Estimated by a model fitted to DFT

| Formula | Space group | Case | Method | Result |
|---|---|---|---|---|
| β-Ga2O3 | - | C_Ga–Cu_i center | ML-predicted hybrid DFT (HSE06) | binding energy for neutral pair from neutral constituents (energy released on pairing) 2.52 eV |
| alpha-Al2O3 | R-3c | Fe on Al's site next to La on Al's site | surrogate hybrid DFT (HSE06) | binding energy for Fermi level in the middle of the gap (energy released on pairing) 0.31 eV |
| monoclinic HfO2 | - | Cu_Hf–Cr_i center | ML-predicted hybrid DFT (HSE06) | binding energy for neutral pair from neutral constituents (energy released on pairing) 6.61 eV |
| monoclinic ZrO2 | P21/c | Cl on O's site next to interstitial Fe | ML-estimated hybrid DFT (HSE06) | binding energy for (Cl_O-Fe_i)^{•} from Cl_O^{•} + Fe_i^{×} (energy released on pairing) 0.27 eV |
| diamond cubic Si | - | Pd_Si–Sb_Si center | surrogate hybrid DFT (HSE06) | binding energy for (Pd_Si-Sb_Si)^{•} from Pd_Si^{×} + Sb_Si^{•} (energy released on pairing) 0.23 eV |
| 3C-SiC | F-43m | Ge_Si–C_i center | surrogate hybrid DFT (HSE06) | binding energy for (Ge_Si-C_i)′ from Ge_Si^{×} + C_i′ (energy released on pairing) -0.17 eV |